Compound; Method; Mass density (ρ) [g/cm3]
As₅₀Ge₇Se₄₃ glass; an ML model of a learned potential; 4.28
amorphous La60Si33Ti7 oxynitride with 17% N; an ML model of a learned potential; 5.16
As₂₀S₇₇Si₃ glass; an ML model of a learned potential; 2.41
Si₀.₆₅Sr₀.₂₈W₀.₀₇O₁.₇₉ glass; an ML model of a learned potential; 3.21